# Learned estimates of DFT results for real and hypothetical materials

compound, space group, case, functional, remark, result
RuNi6W2, "C2/m, No. 12", -, ML-DFT-r2SCAN, -, B0 271 GPa
BeCd4Te5(210) slab, "I-4, No. 82", -, ML-DFT-r2SCAN, -, ionization energy 5.55 eV
Rb2RaCrO10As2, "P1, No. 1", -, ML-DFT-r2SCAN, -, estimated bandgap 2.25 eV
Nb0.72Zr0.14Ta0.14O2.43 glass, -, -, ML-r²SCAN+rVV10, a learned potential made the glass, ρ 4.81 g/cm3
Ca3Ga3N5, P2/m, -, ML-DFT-r2SCAN, -, ε∞ (r2SCAN) 5.59
CuAu(101) on NbN(110) (rock salt structure), -, -, ML-r²SCAN+rVV10, this method failed a lab check, reversible work per unit area to separate the interface into two free surfaces 2.63 J/m²
Ag3Te4, R-3m, "Te migration by the vacancy mechanism, path: the easiest", ML-r²SCAN+rVV10 on a learned potential's paths, -, activation barrier for hopping 0.67 eV
Ru(10-10) (P63/mmc) deposited on ZnSe(100) (F-43m), -, -, ML-r²SCAN+rVV10 with HSE06 band edges, this method failed a lab check, φBn 1.49 eV